compound	space group	method	result
YInS3	Cmc21	ML-r2SCAN+rVV10	predicted E$_{g}$^dir (with SOC) 2.46 eV
La$_{2}$RhPt$_{3}$Sb$_{4}$	P$\bar{4}$m2	ML-r²SCAN	rms Fermi velocity ⟨v_F²⟩^(1/2) 5.17 ×10⁵ m/s
Y$_{2}$Ni$_{3}$Ga	P$\bar{3}$m1	ML-r²SCAN	electrical resistivity times electron mean free path (ρ·λ) for transport along the best axis 11.4 ×10⁻¹⁶ Ω m²
Y$_{3}$Zn$_{4}$Pt$_{7}$	R$\bar{3}$	ML-r²SCAN	absorption cross section per particle volume (C$_{abs}$/V) for a small sphere immersed in water, 700 to 1350 nm 4.79 μm²/μm³
RuVMoMn	P4mm	ML-r²SCAN	solar absorptivity of the opaque material 36.0 %
Sr6MnO8	Fm-3m	ML-r2SCAN+U shifted to the HSE06 gap	ideal solar conversion efficiency of a 0.5 micron thick PV cell without phonon-assisted absorption 1.3 %
SrB$_{2}$PIr$_{2}$Pt$_{2}$	Cmcm	ML-r²SCAN	single-crystal elastic constant C12 135 GPa
orthorhombic PdSi (011)/rhombohedral Sb$_{2}$Te$_{3}$ (0001) interface	-	ML-r2SCAN+rVV10	closest atomic contact across the interface 2.63 Å
Y$_{6}$Sc$_{9}$Pt$_{5}$	Cm	ML-r²SCAN	imaginary part of the interband dielectric function at 1.25 eV 25.0
Sr3Pt4Ti4	I-43m	ML-r²SCAN	position of the reflectivity dip 421 nm
TmPuO$_{4}$Cl	P$\bar{1}$	ML-r²SCAN	mean longitudinal optical phonon energy 46.7 meV
Cs$_{6}$Lu$_{6}$Cd$_{2}$Ge$_{3}$Br$_{16}$	R$\bar{3}$m	ML-r2SCAN+rVV10	predicted smallest direct band-gap energy E$_{g}$,dir 0.68 eV